Surrogate-model predictions

{"compound": "zinc-blende SiGe", "space_group": "F-43m", "system": "complex of Al substituting for Ge and an As_Ge substitution, an ordered alloy", "method": "ML-HSE06", "charge-neutral pair binding energy [eV]": 1.44}
{"compound": "zinc-blende GaAs", "space_group": "F-43m", "system": "nearest-neighbor pair of W replacing a Ga atom and substitutional P on the Ga sublattice", "method": "ML-predicted HSE06", "complex binding energy, P_Ga(+2) + W_Ga(+1) → P_Ga–W_Ga(+3) [eV]": -0.33}
{"compound": "4H-SiC", "system": "Sc_Si-Sn_Si pair", "method": "ML-estimated HSE06", "reaction energy gain for Sc_Si(0) + Sn_Si(0) → Sc_Si–Sn_Si(0) [eV]": -0.05}
{"compound": "bixbyite Y2O3", "system": "Ge-on-Y substitution paired with a single Mg atom replacing Y at nearest-neighbour distance", "method": "ML-predicted HSE06", "binding energy (positive if they attract) (Ge_Y(-1) + Mg_Y(-1) → Ge_Y–Mg_Y(-2)) [eV]": -0.01}
{"compound": "HfZrO4", "space_group": "Pc", "system": "complex of interstitial Mn and interstitial Mn, an ordered alloy", "method": "surrogate HSE06", "pair binding energy for a Fermi level at the host's own trapped hole's level [eV]": -3.76}
{"compound": "bixbyite In2O3", "system": "complex of substitutional Ca on the In sublattice and an extra, interstitial Na atom", "method": "ML-estimated HSE06", "binding energy associated with Ca_In(-1) + Na_i(+1) → Ca_In–Na_i(0) [eV]": 0.56}
{"compound": "monoclinic Ga2O3", "system": "interstitial Co next to interstitial Ga", "method": "surrogate HSE06", "stabilization energy of the pair in Co_i(+1) + Ga_i(+1) + 2 e⁻ → Co_i–Ga_i(0) [eV]": 0.18}
{"compound": "silicon", "system": "interstitial N next to interstitial Na", "method": "ML-predicted HSE06", "binding energy associated with N_i(+1) + Na_i(+1) → N_i–Na_i(+2) [eV]": 0.16}
{"compound": "α-quartz SiO2", "system": "interstitial Be next to interstitial N", "method": "estimated HSE06", "binding energy when E_F lies at mid-gap [eV]": 4.28}
{"compound": "theta-Al2O3", "system": "N_O-Zn_Al pair", "method": "ML-HSE06", "pair binding energy for a Fermi level at the valence band's top [eV]": 1.48}
{"compound": "bulk 2H-WSe2", "system": "Li_W-Cl_i pair", "method": "estimated HSE06", "binding energy (positive if they attract) (Li_W(-3) + Cl_i(0) → Li_W–Cl_i(-3)) [eV]": 1.87}
{"compound": "monoclinic ZrO2", "system": "molybdenum atom occupying a zirconium site next to phosphorus in place of one zirconium atom", "method": "estimated HSE06", "binding energy of the pair in charge state +2 [eV]": 0.25}